Predictions of a model fitted to DFT for real and hypothetical materials (not calculations)

ML-r²SCAN gives the (110) facet of TiTeO4 [No. 33] an ionization potential (IP) of 6.93 eV.